1. Sr3Mg2CdZn3Sb6 [P31m], (0001) slab, from the bulk band edges: ML-r²SCAN+rVV10 VBM depth below vacuum 4.27 eV